* rhombohedral La<sub>28</sub>Al<sub>3</sub>GaBr<sub>48</sub> in R3m, rhombohedral: ML-r²SCAN+rVV10 plasma energy ħω_p 0.68 eV
* TiTa4Nb4 in I4/mmm: ML-r²SCAN+rVV10 plasma energy ħω_p 5.87 eV
* 312 MAX phase Ti<sub>3</sub>GeC<sub>2</sub>: ML-r²SCAN, from the Fermi surface average unscreened plasma frequency 4.38 eV
* hexagonal LaYP<sub>2</sub> in P6<sub>3</sub>/mmc, hexagonal: ML-r2SCAN plasma energy ħω_p 0.94 eV
* orthorhombic Ca<sub>5</sub>Zr<sub>5</sub>Fe<sub>4</sub>Pt<sub>6</sub> in Pbam, orthorhombic: ML-r2SCAN plasma energy ħω_p 1.82 eV
* orthorhombic La<sub>3</sub>Rh<sub>2</sub>Pd<sub>2</sub>Ge<sub>4</sub> in Immm, orthorhombic: ML-r2SCAN plasma energy ħω_p 3.00 eV
* monoclinic NiIn<sub>2</sub>Te<sub>4</sub> in C2/m, monoclinic: ML-r2SCAN plasma energy ħω_p 1.56 eV
* RuRh4Pt7 in P-3m1: ML-r2SCAN plasma energy ħω_p 6.91 eV
* monoclinic Zn<sub>45</sub>Ni<sub>2</sub>Ir<sub>10</sub>Pd<sub>3</sub> in Cm, monoclinic: ML-r2SCAN plasma energy ħω_p 3.68 eV
* tetragonal HfVGa<sub>2</sub> in I-4m2, tetragonal: ML-r²SCAN, from the Fermi surface average unscreened plasma frequency 3.30 eV
* Bi3O2 in C2: ML-r²SCAN+rVV10 plasma energy ħω_p 2.29 eV
* orthorhombic Ba<sub>2</sub>PdAuAl<sub>4</sub> in Cmmm, orthorhombic: ML-r2SCAN plasma energy ħω_p 3.85 eV
* tetragonal Hf<sub>4</sub>MnRu<sub>3</sub>Pt<sub>2</sub> in P4mm, tetragonal: ML-r2SCAN plasma energy ħω_p 3.72 eV
* tetragonal CaPd<sub>4</sub>Zn<sub>8</sub> in I4/mmm, tetragonal: ML-r2SCAN plasma energy ħω_p 5.89 eV
* Cs4Ba5Ga4Cu4 in R3m: ML-r²SCAN+rVV10 plasma energy ħω_p 1.51 eV
* cubic BaCrAu<sub>2</sub>Cu in P-43m, cubic: ML-r2SCAN plasma energy ħω_p 3.09 eV
* ZrGeAl5 in P4/mmm: ML-r2SCAN plasma energy ħω_p 6.37 eV
* tetragonal Sc<sub>5</sub>Ag in P4/mmm, tetragonal: ML-r2SCAN plasma energy ħω_p 2.73 eV
* hexagonal Nd<sub>5</sub>Si<sub>3</sub>C in P6<sub>3</sub>/mcm, hexagonal: ML-r2SCAN plasma energy ħω_p 1.84 eV
* La3CoGe2 in Pnma: ML-r2SCAN plasma energy ħω_p 0.94 eV
* rhombohedral La<sub>4</sub>ScIn in R3, rhombohedral: ML-r2SCAN plasma energy ħω_p 2.00 eV
* cubic Zr<sub>2</sub>Co<sub>3</sub>Si<sub>4</sub>Ru<sub>5</sub> in Fm-3m, cubic: ML-r2SCAN plasma energy ħω_p 2.31 eV
* Sc2WCo5B2 in P4/mbm: ML-r2SCAN plasma energy ħω_p 2.54 eV
* Ca2NiSrC in P4/mmm: ML-r2SCAN plasma energy ħω_p 3.14 eV